Estimated by a model fitted to DFT

Compound	Theory	Remark	Work of separation [J/m^2]
LaSb(100)/HfPdSn(100)	ML-r²SCAN+rVV10	this method failed a lab check: work of separation	2.15
Co2MnAl(111)/PaN(100)	ML-r²SCAN+rVV10	-	3.63
Cu(100)/GeS(001)	ML-r²SCAN+rVV10	this method failed a lab check: work of separation	1.41
Ti5Si4(100)/Ta(100)	ML-r²SCAN+rVV10	-	4.21